compound & space group & functional & result \\
\hline
YCuAu2 & Pmmn & ML-r2SCAN+rVV10 & Im ε_inter at ħω = 0.5 eV 73 \\
Sr2RhCu2 & Immm & ML-r²SCAN & elastic anisotropy (universal index) 1.16 \\
orthorhombic Nb3AgN & Cmcm, No. 63 & ML-r²SCAN & Im ε_inter at ħω = 1.5 eV 31.1 \\
triclinic CsH3P4O12 & P1, No. 1 & ML-r2SCAN+SOC & r2SCAN gap with SOC 6.50 eV \\